Calculated results with some random noise added

approximate HSE06 predicts that a complex of In substituting for Hf and substitutional Y on the Hf sublattice in monoclinic HfO2 (remark: the host may rearrange around In_Hf–Y_Hf(0)) has a transition level for 0/-2 relative to the VBM of 1.38 eV.

approximate HSE06 predicts that phosphorus at a carbon site next to sulfur in place of one carbon atom in 4H-SiC (remark: at or just beyond a band edge in HSE06) has a position of the 0/-1 level above the VBM of 3.23 eV.

approximate HSE06 predicts that one Li atom in place of a host Ga atom as a nearest neighbour of a single P atom replacing N in wurtzite GaN (remark: Li_Ga–P_N can rearrange into a lower defect) has an energy of the -1/-2 transition above the valence band top of 2.32 eV.